Learned estimates of DFT results for materials that may not exist (not first-principles results):

Within ML-DFT (r2SCAN), intermetallic ZrAgGa5 (P4/mmm, #123) is found to have a small-sphere absorption in water over the 400–700 nm range of 11.8 μm²/μm³.

Within ML-DFT (r2SCAN), Sc14Cd8FeGe2Ru7 (Pm) is found to have a small-sphere absorption in water over the 400–700 nm range of 14.7 μm²/μm³.